Estimates for ideal, clean interfaces

* cubic LaB₆(111) on top of B2 HoHg(111): estimated r²SCAN+rVV10 interfacial work of separation 2.04 J/m^2
* trigonal CaZn₂P₂(0001) on top of rhombohedral KNdS₂(0001): estimated r²SCAN+rVV10 interfacial work of separation 0.41 J/m^2
* bcc Cr(100) on top of B32 LiGa(100): estimated r²SCAN+rVV10 interfacial work of separation 3.03 J/m^2
* 6H SiC(0001)B on top of cubic SnF₃(111): estimated r²SCAN+rVV10 interfacial work of separation 1.81 J/m^2
* hexagonal Hf(0001) on top of hexagonal LiPd(101̄0): estimated r²SCAN+rVV10 interfacial work of separation 4.15 J/m^2
* R-3m PtCoO2(11-20) on Ccce AuSn4(010): estimated r²SCAN+rVV10 interfacial work of separation 1.73 J/m^2
* cubic YSb(100) on top of hexagonal SrCuAs(0001): estimated r²SCAN+rVV10 (remark: this method failed a lab check: work of separation) interfacial work of separation 0.61 J/m^2
* cubic ScS(100) on top of cubic CdSe(110): estimated r²SCAN+rVV10 (remark: this method failed a lab check: work of separation) interfacial work of separation 0.51 J/m^2
* P63/mmc Pt2B(0001) on P63/mmc Tl(10-11): estimated r²SCAN+rVV10 interfacial work of separation 2.4 J/m^2
* P4/nmm CuMnAs(001) on Im-3m Mo(110): estimated r²SCAN+rVV10 interfacial work of separation 4.28 J/m^2
* Fm-3m Al(110) on P-3m1 CaMg2As2(10-11): estimated r²SCAN+rVV10 (remark: this method failed a lab check: work of separation) interfacial work of separation 0.88 J/m^2
* cubic YP(100) on top of tetragonal ZnSnP₂(100): estimated r²SCAN+rVV10 (remark: this method failed a lab check: work of separation) interfacial work of separation 0.7 J/m^2
* hexagonal AlN(0001)A on top of hexagonal ZnO(0001)A: estimated r²SCAN+rVV10 interfacial work of separation 2.82 J/m^2
* P63/mmc Ru(0001) on Pm-3m Cu3Au(111): estimated r²SCAN+rVV10 interfacial work of separation 4.11 J/m^2
* R-3 Mo3Te4(11-20) on Fm-3m Ir(111): estimated r²SCAN+rVV10 interfacial work of separation 2.22 J/m^2
* tetragonal Pt₃Ge(112) on top of CrB-type TaB(001): estimated r²SCAN+rVV10 interfacial work of separation 4.89 J/m^2
* cubic Cu₃Au(111) on top of cubic Na₂S(111): estimated r²SCAN+rVV10 (remark: this method failed a lab check: work of separation) interfacial work of separation 0.56 J/m^2
* α-Co₂Si(100) on top of tetragonal Ni₂B(211): estimated r²SCAN+rVV10 interfacial work of separation 5.18 J/m^2
* A15 Nb₃Au(100) on top of rhombohedral Sb₂Te₃(0001): estimated r²SCAN+rVV10 (remark: this method failed a lab check: work of separation) interfacial work of separation 2.37 J/m^2
* Zr(0001) on NbC(110): estimated r²SCAN+rVV10 (remark: this method has passed no lab check, and failed one on pairs that react) interfacial work of separation 5.03 J/m^2
* Mg(0001) on IrSi(011): estimated r²SCAN+rVV10 (remark: this method has passed no lab check, and failed one on pairs that react) interfacial work of separation 2.31 J/m^2
* cubic antiperovskite Sr₃BiN(110) on top of rhombohedral RbSmO₂(101̄4): estimated r²SCAN+rVV10 interfacial work of separation 0.57 J/m^2
* Pnnm FeAs2(001) on R-3 CaSnF6(01-12): estimated r²SCAN+rVV10 interfacial work of separation 0.78 J/m^2
* Pm-3m LaPd3(110) on R-3m TlBiS2(10-14): estimated r²SCAN+rVV10 (remark: this method failed a lab check: work of separation) interfacial work of separation 1.73 J/m^2